These calculated values have been blurred a little, so none is exact.

Q: What is the approximate r2SCAN+rVV10 with HSE06 band edges electron barrier from InGaAs₂ into CuAlS₂ for a copper aluminum disulfide (110) (I4̄2d)/InGaAs₂(100) (P4̄m2) [zincblende (110)] stack? A: about 1.93 eV.
Checked the approximate r2SCAN+rVV10 with HSE06 band edges electron barrier from Cu₂HgGeS₄ into Ge for a germanium(100) (Fd3̄m)/Cu₂HgGeS₄(001) (I4̄2m) stack and got about 0.63 eV.
Method: approximate r2SCAN+rVV10 with HSE06 band edges; property: electron barrier from CaSnO₃ into BaO₂; structure: a barium peroxide (001) (I4/mmm)/calcium stannate (101̄4) (R3̄) stack; value: 0.15 eV.
With exchange and correlation described by approximate r2SCAN+rVV10 with HSE06 band edges, the electron barrier from InN into Ca₂ZnN₂ for I4/mmm Ca2ZnN2(001) on P63mc InN(10-10) is 1.76 eV.
For the electron barrier from SrSb₂O₆ into MoS₂ of P63/mmc MoS2(0001) on P-31m SrSb2O6(11-20), approximate r2SCAN+rVV10 with HSE06 band edges yields about -0.55 eV.
Going by approximate r2SCAN+rVV10 with HSE06 band edges, the electron barrier from Sb₂Se₃ into Ca₄P₂O for a Ca₄P₂O(110) (I4/mmm)/antimony selenide (100) (Pnma) stack should be about 1.6 eV.
In this work, the electron barrier from InP into MoTe₂ for a molybdenum ditelluride (0001) (P6₃/mmc)/indium phosphide (100) (F4̄3m) stack at the approximate r2SCAN+rVV10 with HSE06 band edges level is about -0.68 eV.
Our approximate r2SCAN+rVV10 with HSE06 band edges estimate of the electron barrier from C into CuBS₂ for a CuBS₂(103) (I4̄2d)/carbon(111) (Fd3̄m) stack is about -1.61 eV.
For a system consisting of an AgScO₂(011̄2) (R3̄m)/Rb₂CaH₄(001) (I4/mmm) stack, the approximate r2SCAN+rVV10 with HSE06 band edges electron barrier from Rb₂CaH₄ into AgScO₂ is about -1.30 eV.
In the approximate r2SCAN+rVV10 with HSE06 band edges description of a gallium nitride (112̄0) (P6₃mc)/iron disulfide (100) (Pa3̄) stack, the electron barrier from FeS₂ into GaN is about 0.9 eV.
The electron barrier from Mg₂Sn into PdS that approximate r2SCAN+rVV10 with HSE06 band edges assigns to a palladium sulfide (110) (P4₂/m)/magnesium stannide (110) (Fm3̄m) stack is about 0.02 eV.
In approximate r2SCAN+rVV10 with HSE06 band edges, the electron barrier from Cu₂ZnGeS₄ into WO₃ associated with a tungsten trioxide (001) (P4/nmm)/copper zinc germanium sulfide (001) (I4̄2m) stack is -1.12 eV.
